Source of all values: a machine-learned model estimating the named method's output, not calculations or measurements. Some random noise has been added.

ML-estimated HSE06 predicts the defect-defect binding energy for a defect pair in InP with an extra Cl atom between lattice sites next to Au occupying one In site (remark: all defects neutral) to be 0.63 eV.
Evaluating the pair stabilization energy (energy saved by combining two neutral defects into a neutral complex) for one Sr atom in place of a host Hf atom and the Re-on-Zr substitution side by side in HfZrO4 (Pc) with ML-estimated HSE06 gives about 2.0 eV.
Entry for an extra H atom between lattice sites directly beside La substituting for Sn in SnO: ML-estimated HSE06 pair binding energy (energy of the isolated neutral defects minus that of the neutral pair) = 0.8 eV.
Turning to a defect pair in Al2O3 (C2/m) with a single As atom replacing Al next to the Se-on-O substitution, the ML-estimated HSE06 pair binding strength (energy by which the neutral pair lies below its separate neutral constituents) amounts to 0.6 eV.
Q: What is the ML-estimated HSE06 defect binding energy (pair and separate parts all uncharged, positive means bound) for the In_Hf substitutional defect and substitutional Si on the O site side by side in polar orthorhombic HfO2? A: 2.1 eV.
Evaluating the defect-pair binding energy for a single Sc interstitial as a nearest neighbour of Sb at a site normally held by O in Cu2O (Pn-3m) (remark: all defects neutral) with ML-estimated HSE06 gives 1.34 eV.
At the ML-estimated HSE06 level, the binding energy for monolayer MoSe2 containing an extra Li atom on the monolayer and a single Sb atom replacing Mo as nearest neighbours (remark: all defects neutral) is about 1.9 eV.
Method: ML-estimated HSE06; property: neutral-pair binding energy (positive when the pair is more stable than its separate neutral parts); structure: Sc on the Cd sublattice adjacent to the H_Te substitutional defect in CdTe (F-43m); value: about 0.7 eV.
For a vacancy left by a missing As atom and Zn on the B sublattice side by side in zinc-blende BAs, we find the ML-estimated HSE06 binding energy (separated minus paired, all defects neutral) to be about 2.5 eV.
The ML-estimated HSE06 value of the defect-pair binding energy for substitutional Si on the Ga site and S at an interstitial site on neighbouring sites in wurtzite GaN (remark: all defects neutral) is 2.4 eV.
Modelling one Zn atom in place of a host Si atom and a single Sc atom replacing Si side by side in SiO2 (remark: all defects neutral) with ML-estimated HSE06, one finds that the defect-defect binding energy is about 0.7 eV.
The ML-estimated HSE06 result for the binding energy (neutral pair relative to its separate neutral parts, positive if bound) of the B_W substitutional defect and a single Se vacancy side by side in WSe2 (P63/mmc) is 1.63 eV.
Evaluating the neutral binding energy (referenced to the two isolated neutral defects, positive if pairing is favoured) for the Ag-on-Si substitution and Mg occupying one Si site on neighbouring sites in α-quartz SiO2 with ML-estimated HSE06 gives 1.0 eV.
The entry for the Ru interstitial immediately neighbouring H at a site normally held by O in zircon, ZrSiO4 records the ML-estimated HSE06 neutral-pair binding energy as 3.2 eV.
Density functional theory with ML-estimated HSE06 puts the defect binding energy (pair and separate parts all uncharged, positive means bound) for an interstitial Pd atom and one Co atom in an interstitial position side by side in GeO2 (P3121) at 2.1 eV.
The pair binding strength (energy by which the neutral pair lies below its separate neutral constituents) obtained with ML-estimated HSE06 for the W interstitial and an interstitial Ni atom side by side in Si2N2O (Cmc21) is 2.0 eV.
The defect-pair binding energy (all species neutral, positive for attraction) that ML-estimated HSE06 assigns to the Co interstitial and substitutional H on the O site on neighbouring sites in litharge-type SnO is 1.1 eV.
